Approximate values from a learned model for materials that may not exist (not calculations)

Compound & Space group & Theory & Phonon band center [cm⁻¹] \\
\hline
K3LiCr2O8 & C2/c & ML-DFT (r2SCAN) & 354 \\
Ba3MgSb2O9 & P63/mmc & ML-DFT (r2SCAN) & 312 \\
tetragonal PrMnB$_4$ & #139 & ML-DFT (r2SCAN) & 460 \\
InGeTe & P3m1 & ML-r2SCAN+rVV10 & 123 \\
C12H16AgBF4N4O2 & P-4 & ML-r2SCAN+rVV10 & 1075 \\
cubic Rh$_3$S$_4$ & #227 & ML-DFT (r2SCAN) & 252 \\
Dy8Ho4Bi7Sb14 & P21 & ML-DFT (r2SCAN) & 96 \\
monoclinic CuBF$_4$ & #14 & ML-DFT (r2SCAN) & 409 \\
Ti2In5 & P4/mbm & ML-DFT (r2SCAN) & 134 \\
triclinic Ba$_2$Sr$_2$Hf$_3$Zr$_3$Se$_8$O$_8$ & #2 & ML-DFT (r2SCAN) & 221 \\
cubic FeCoSe$_4$ & #227 & ML-DFT (r2SCAN) & 169 \\
hexagonal Ta$_5$Ge$_3$B & #193 & ML-DFT (r2SCAN) & 208 \\